At the ML-HSEsol level, the potassium bromide K2Br2 (P63/mmc) shows a formation energy of -1.9 eV per atom.
At the ML-r²SCAN level, the (001) surface of In2NiSiO6 (C2/m) shows a surface energy of 1.1 J m⁻².
At the ML-r²SCAN+rVV10 with HSE06 band edges level, 1L-HfSe2/Ir(100) (remark: this method failed a lab check) shows an n-type Schottky barrier of 0.5 eV.
According to ML-r²SCAN, the (310) BeCN2 surface (I-42d) (from the bulk band edges) has an ionization potential of 7.1 eV.
According to ML-r²SCAN+rVV10, amorphous Sb45Sn39Ge16 oxide (remark: a learned potential made the glass) has a density of 5.9 g/cc.
At the ML-r²SCAN+rVV10 level, amorphous Ge31Se69 (remark: a learned potential made the glass) shows a density of 4.1 g/cc.
According to ML-r²SCAN+rVV10, amorphous Y40Si27B26Al7 oxide (remark: a learned potential made the glass) has a formation energy per atom of -3.3 eV per atom.
At the ML-r²SCAN+rVV10 with HSE06 band edges level, BaO2H2(001) covered by NaBr(110) shows a VBM of NaBr relative to BaO2H2 of 0.3 eV.